Neural-network predictions for known or invented materials (not simulated directly)

ML-r²SCAN with HSE06 band edges predicts that TiGe2 in contact with β-Ga2O3(100) (remark: this method failed a lab check) has an electron barrier of 0.28 eV. ML-r²SCAN with hybrid band edges predicts that amorphous Hf0.6B0.4O1.1N0.47 on GaN (remark: a learned potential made the glass; this method failed a lab check) has an electron barrier of 1.87 eV. ML-r²SCAN gives barium radium copper oxide (Ba2Ra4Cu3O9) (Fddd, orthorhombic) a hole mass of 1.88 m_e. ML-r²SCAN gives barium manganese phosphide (BaMn2P2) (P-3m1, trigonal) a shear modulus of 40.7 GPa. ML-r²SCAN+rVV10 with HSE06 band edges gives a TaN(10-11) [P-6m2] contact to PbZrO3(100) (remark: this method failed a lab check) an electron barrier of 1.36 eV. ML-r²SCAN with HSE06's shift predicts that glassy La2O3-SiO2-WO3 (30.7 mol% La2O3 and 13.1 mol% WO3, balance SiO2) (remark: a learned potential made the glass; this method failed a lab check) has an estimated Tauc gap of 4.93 eV. ML-PBEsol predicts that vanadium cobalt boride (V2CoB3) (Cmcm, orthorhombic) has a formation energy of -0.78 eV per atom. ML-r²SCAN gives ScAlMoWN6 (P21) a shear modulus of 93 GPa. ML-HSE06, on the structure from r²SCAN gives MnHCO3 (P21/c, monoclinic) an electronic permittivity of 2.86. ML-r²SCAN predicts that TiNbSn2 (P1) has a bulk modulus of 110 GPa. an ML model of a dielectric-dependent hybrid + spin-orbit coupling gives the junction between YxBi1−xGaO3 (x = 0.5) and LaAlxLu1−xO3 (x = 0.5), coherently strained to (001)-oriented SrTiO3 (remark: this method failed a lab check) a hole barrier from the first layer into the second of 0.75 eV. ML-r²SCAN+rVV10 predicts that Cu3Au(111) on C-ended Ti3AlC(001) (antiperovskite structure) (remark: this method failed a lab check) has a work of separation of 2.96 J/m². ML-HSE06 gives glassy Al2O3-SiO2-Ta2O5-TiO2 (37 mol% Al2O3, 11.6 mol% TiO2 and 8 mol% Ta2O5, balance SiO2) (remark: a learned potential made the glass) an estimated gap with tail states of 4.60 eV. ML-r²SCAN gives the (01-12) surface of La3YO6 (R-3) (from the bulk band edges) an ionization energy of 4.63 eV. ML-HSE06 gives a Sm atom occupying a Cd lattice site in Cd2ZnTe2Se (Cmc21, orthorhombic) (remark: further charges may be stable; 4f levels left out) a transition level above valence band (+1/0) of 1.77 eV. ML-r²SCAN+rVV10 gives barium tungsten rhenium nitride (BaW3ReN5) (P4mm, tetragonal) a formation energy of -0.57 eV per atom. ML-r²SCAN+rVV10 predicts that a ScPd3(100)/Mg2V2O7(001) junction (remark: this method failed a lab check) has a work of separation of 1.51 J/m². ML-r²SCAN+rVV10 with HSE06 band edges gives a Nd atom occupying a Hg lattice site in ordered Mg0.25Hg0.5Cd0.25Te (I-42m, tetragonal) (remark: further charges may be stable; 4f levels left out) a transition level above valence band (+1/0) of 1.12 eV. ML-r²SCAN with HSE06 band edges predicts that Rh on Si's site in MnAlSi (I4mm) (in the growth that favours it most) (remark: further charges may be stable) has a formation energy with Fermi level in mid gap of 2.60 eV. ML-r²SCAN with hybrid band edges predicts that La0.6Si0.4O1.7 in contact with InGaSb2 (remark: a learned potential made the glass; this method failed a lab check) has an electron barrier of 3.52 eV. ML-r²SCAN with HSE06 band edges gives PtTe2 in contact with AlGaN2(10-10) (remark: this method failed a lab check) an electron barrier of 2.06 eV. ML-r²SCAN gives the Cu–Ba exchange defect in Nb-Cu-Ba compound Nb5Cu4Ba4 (I4/m, tetragonal) (charge: 0) an energy to exchange two nearby atoms of 2.62 eV. ML-r²SCAN predicts that ZrOs in contact with Si(110), with segregated Sc has an interface energy of 0.19 J/m². ML-r²SCAN predicts that the (001) surface of NaAl3SnSb3P (P-1) has a surface energy of 0.32 J/m². ML-r²SCAN+rVV10 predicts that a ZrSi2(010)/ScAs(100) junction (remark: this method failed a lab check) has a work of separation of 1.94 J/m². ML-r²SCAN with HSE06 band edges gives a F atom occupying an O lattice site in ordered Zn0.5Mg0.5O (Cmcm, orthorhombic) (growth conditions giving the lowest defect formation energy) (remark: further charges may be stable) a formation energy with Fermi level in mid gap of -0.25 eV. ML-r²SCAN+U gives zinc iron gold oxide (Zn2Fe3AuO8) (Cm, monoclinic) a formation energy of -1.40 eV per atom. ML-r²SCAN+U predicts that the (11-1) surface of Rh5(HAsO4)2(AsO4)2·4H2O (C2/c) has an ionization energy of 5.54 eV. ML-PBEsol + spin-orbit coupling gives nickel tin telluride (NiSn15Te10) (Cmcm, orthorhombic) a phonon-limited resistivity at 300 K of 89 μΩ cm. ML-r²SCAN gives Sr6Pd3Ag (P21/m) a formation energy of -0.42 eV per atom. ML-r²SCAN predicts that the (11-20) facet of V-Ni compound VNi3 (P63/mmc, hexagonal) has a work function of 4.60 eV. ML-r²SCAN+rVV10 predicts that a HfMo2(110)/HfB2(10-11) junction (remark: this method failed a lab check) has a work of separation of 4.45 J/m².